Estimates, from a fitted model

Columns: ML-estimated indentation hardness [GPa]; ML-estimated bulk modulus [gigapascals]; ML-estimated mean atomic volume [Å³]
Rb3AgTeSe9 | 1.14 17.9 31
ZnZr3C2 | 8.6 144 15.6
CoIn | 3.83 121 15.6
Tl4PbS3 | 0.64 24.1 27
Mn2ZrGe2 | 6.0 120 15.7
monoclinic strontium phosphide (C2/m, No. 12) | 2.35 41.5 31
Ti0.64Zr0.36F2 | 6.3 79 12.4
La0.41Ho2.59NbO7 | 8.7 138 13.4